Formula; Space group; Case; Functional; Surface energy [J/m2]
Ba8Sb4H2O; I4/mmm, No. 139; (100) surface plane; ML-r2SCAN+rVV10; 0.58